Estimates, from a fitted model

Columns: ML-estimated volume per atom [Å³/atom]; ML-estimated shear modulus G [GPa]; ML-estimated highest optical phonon frequency [cm-1]
Ge1 Nd1 Pt1 = 21 38.8 209
Cl6 Ge4 H8 O1 S1 = 19.3 4.28 2212
Cd2Ir3O9 = 12.0 56 668
Er1 Pt1 Si2 = 17.4 66 398
Ge4 Pt7 Sm3 = 18.1 46.2 230
Ag8 Ba1 P4 = 19.4 25.9 305
H4 N3 S2 Se2 Ta6 = 13.6 49.4 1602
As3CeV = 19.8 49.1 283